Calculated results with some random noise added

- Al2O3 [R-3c], interstitial He atom carrying total charge 0, corundum: approximate r2SCAN long-range migration barrier (in all three dimensions) 2.4 eV
- SiC [P63mc], Sb_Si-V_Si pair carrying total charge -2, 4H, unpaired electrons: 1: approximate HSE06 rate-limiting migration barrier (at least along [1 2 0]) 3.44 eV
- BN, Mo interstitial [+2], hexagonal, unpaired electrons: 2: approximate r2SCAN migration barrier (within the (0 0 1) plane) 1.47 eV
- zinc-blende GaAs, substitutional Se on the As sublattice diffusing with a As vacancy in charge state +2: approximate r2SCAN (remark: The guest and the vacancy have formal charges of one sign, so they may repel, and be kept together only by the definition) energy barrier for diffusion (excluding formation) (in all three dimensions) 2.89 eV
- zircon, ZrSiO4, Ni in interstitial configuration carrying total charge 0: approximate HSE06 migration barrier (along [0 0 1]) 0.2 eV
- SiGe [F-43m], migration of interstitial cobalt, ordered zinc-blende, charge +1, unpaired electrons: 2: approximate r2SCAN rate-limiting migration barrier (in all three dimensions) 0.11 eV
- HfZrO4, +3 state of mobile interstitial Au, ordered ferroelectric: approximate r2SCAN (remark: r2SCAN's barrier changed by +0.33 eV from the smaller supercell to the larger, so it may not be converged in the cell's size) migration barrier (along [1 0 0]) 1.94 eV
- Ge [Fd-3m], interstitially diffusing Ta in charge state +2, diamond-cubic, unpaired electrons: 3: approximate r2SCAN long-range migration barrier (in all three dimensions) 1.62 eV